Approximate values from a learned model for real and hypothetical materials (not calculations):

TiNbCr$_9$Ge$_4$Pd$_3$ (R3m, No. 160) was studied in ML-r2SCAN meta-GGA, where its average interband ε₂ between 800 and 2500 nm equals 35.0.
Within ML-r²SCAN+U, a (311) slab of BaAl$_2$O$_4$ (Fd$\bar{3}$m, No. 227) is found to have an isotropic part of the surface stress tensor (positive for tension) of 1.08 N/m.